Estimates, from a fitted model

For each compound: ML-estimated highest zone-centre phonon frequency [cm-1]; ML-estimated Debye temperature [kelvin]; ML-estimated Young's modulus [gigapascals]; ML-estimated bulk modulus [GPa]
TlFe2Se2 | 262 167 45 38
PtAg2O2 (Immm, #71) | 529 180 59 110
Mg3SrI8 | 252 145 24 18
AlTe (aluminum monotelluride) | 408 199 37 28
Co9S4Cl6O14 | 984 322 58 45
WGa2Ba3O9 (P-3m1, #164) | 801 397 170 130
Ru2O3 | 653 533 250 270
Mn0.3Fe0.7CO3 (R-3c, #167) | 1457 489 110 110
RbSeON | 1323 159 19 16
Na3NbO8 (I-42m) | 871 382 58 43
RbMnCl3 (rubidium manganese trichloride) | 264 216 30 24
TaH8BrN4 (P4/nbm, #125) | 3400 263 30 20
VRbOF4 | 1039 221 26 17
BaSO3 (barium sulfite) (Pnma, #62) | 1031 297 60 51
RbC8I3Cl6 | 1410 150 12 11
ScNGe | 616 480 180 130
Ni6Co2Nb2O13 | 758 498 190 170
KMgCl3 (potassium magnesium chloride) | 332 293 38 29
Ag3AlMg3Rb3F15 | 605 327 66 59
Ag3NO4 (P-43n, #218) | 1087 161 22 55
SmFeSn3 | 222 237 90 78
Ge0.7Sn0.3C | 802 598 290 170
TbNaO2 | 484 430 140 90
Mn4Sb2O9 | 713 461 150 150